SnPdRh (Pnma); ML-DFT-r2SCAN; plasma frequency 3.91 eV
silicon(100) contacted by LaZn5; ML-DFT-r2SCAN; interface energy 0.69 J/m²
(001)-oriented SrH2Se2O6 surface (P-1); ML-DFT-r2SCAN; ionization potential 6.81 eV
(100)-oriented CuNi4Nb surface (Cm); ML-DFT-r2SCAN; work function 4.82 eV